Machine-learning estimates, not calculations

When a boron arsenide (110)/SrCaGe(100) junction is calculated with estimated r2SCAN+rVV10, the work of separation is 0.9 J m⁻². We ran estimated r2SCAN+rVV10 on Pm-3m ErMg(110) on C2/c SrAl4O7(001) (remark: this method failed a lab check: work of separation) and found that its work of separation is 2 J m⁻². We ran estimated r2SCAN+rVV10 on P63/mmc Tb(0001) on Fm-3m VH2(111) and found that its work of separation is 2.7 J m⁻². When a Cu2SnTe3(101)/hexagonal zinc sulfide (0001)A [4H polytype] junction is calculated with estimated r2SCAN+rVV10 (remark: this method failed a lab check: work of separation), the work of separation is 0.8 J m⁻². When I4/mmm Bi2O2Se(103) on Fd-3m Si(110) is calculated with estimated r2SCAN+rVV10, the work of separation is 1.7 J m⁻². We ran estimated r2SCAN+rVV10 on a tungsten carbide (10-10)/iridium(100) junction and found that its work of separation is 5.4 J m⁻². When nickel(001) on a TiSi-terminated pentatitanium trisilicide (10−11) substrate is calculated with estimated r2SCAN+rVV10 (remark: this method has passed no lab check, and failed one on pairs that react), the work of separation is 4.4 J m⁻². We ran estimated r2SCAN+rVV10 on a β-Co(111)/diniobium carbide (100) junction and found that its work of separation is 3.4 J m⁻². When gold(111) on a thorium dioxide (111) substrate is calculated with estimated r2SCAN+rVV10 (remark: this method failed a lab check: a work of adhesion's change between two substrates), the work of separation is 0.7 J m⁻². We ran estimated r2SCAN+rVV10 on a V3Sn(100)/titanium monoboride (001) junction and found that its work of separation is 4.6 J m⁻². We ran estimated r2SCAN+rVV10 on a LuIr2(111)/nickel carbide (01-12) junction and found that its work of separation is 4.6 J m⁻². We ran estimated r2SCAN+rVV10 on a trinickel phosphide (100)/titanium monoxide (201) junction and found that its work of separation is 3.5 J m⁻². We ran estimated r2SCAN+rVV10 on Y(0001) on W5Si3(101) (W5Si3 structure) (remark: this method has passed no lab check, and failed one on pairs that react) and found that its work of separation is 3.5 J m⁻². We ran estimated r2SCAN+rVV10 on a MgAu(110)/ruthenium monosilicide (100) junction (remark: this method failed a lab check: work of separation) and found that its work of separation is 2.5 J m⁻². We ran estimated r2SCAN+rVV10 on a gold(111)/Ni2In3(10-10) junction and found that its work of separation is 2.4 J m⁻². We ran estimated r2SCAN+rVV10 on Pm-3m SrHg(100) on F-43m TiCoSb(110) (remark: this method failed a lab check: work of separation) and found that its work of separation is 1.9 J m⁻². When R-3m KHoS2(10-14) on I-42d CuGaTe2(110) is calculated with estimated r2SCAN+rVV10, the work of separation is 0.5 J m⁻². We ran estimated r2SCAN+rVV10 on P63/m Nb3S4(10-10) on Pbam Pb3O4(100) (remark: this method failed a lab check: work of separation) and found that its work of separation is 2.7 J m⁻². When a sodium(100)/SrN6(001) junction is calculated with estimated r2SCAN+rVV10 (remark: this method failed a lab check: work of separation), the work of separation is 0.5 J m⁻². We ran estimated r2SCAN+rVV10 on a nickel arsenide (10-10)/titanium hydride (112) junction and found that its work of separation is 1.8 J m⁻². We ran estimated r2SCAN+rVV10 on cerium(111) on a baddeleyite-type zirconia(001) substrate (remark: this method failed a lab check: a work of adhesion's change between two substrates) and found that its work of separation is 2.1 J m⁻². We ran estimated r2SCAN+rVV10 on Pm-3m ZrIr3(100) on P312 SrGeTeO6(11-20) (remark: this method failed a lab check: work of separation) and found that its work of separation is 2.8 J m⁻². We ran estimated r2SCAN+rVV10 on a titanium aluminum carbide 312 (0001)/scandium monogermanide (111) junction and found that its work of separation is 3.2 J m⁻². When a gallium(III) selenide (010)/strontium cyanamide (01-12) junction is calculated with estimated r2SCAN+rVV10, the work of separation is 0.9 J m⁻². When a ditantalum boride (101)/cobalt monogermanide (100) junction is calculated with estimated r2SCAN+rVV10, the work of separation is 4.4 J m⁻². We ran estimated r2SCAN+rVV10 on Fd-3m TiW(100) [bcc (100)] on F-43m ZrCoBi(110) (remark: this method failed a lab check: work of separation) and found that its work of separation is 3 J m⁻². When a titanium disilicide (010) [Fddd]/Ti5Se4(110) junction is calculated with estimated r2SCAN+rVV10, the work of separation is 1.4 J m⁻². We ran estimated r2SCAN+rVV10 on nickel monoaluminide (110) on a quartz-type germanium dioxide (0001) substrate (remark: this method failed a lab check: a work of adhesion's change between two substrates) and found that its work of separation is 0.5 J m⁻². We ran estimated r2SCAN+rVV10 on a HgIn(11-20)/niobium phosphide (001) junction and found that its work of separation is 2.7 J m⁻². When a barium chloride (001)/SrCaGe(001) junction is calculated with estimated r2SCAN+rVV10, the work of separation is 0.9 J m⁻². We ran estimated r2SCAN+rVV10 on a tantalum diarsenide (20-1)/chrome carbide (101) junction and found that its work of separation is 3 J m⁻². When a LaZn5(10-10)/molybdenum mononitride (10-11) junction is calculated with estimated r2SCAN+rVV10, the work of separation is 2.7 J m⁻².